These calculated values have been blurred a little, so none is exact

Formula  Space group  Case  Method  Eb (C_O⁻¹ + La_Hf⁻¹ → (C_O-La_Hf)⁻², positive means attraction) [eV]
monoclinic hafnium(IV) oxide  No. 14  C_O–La_Hf  approximate HSE  0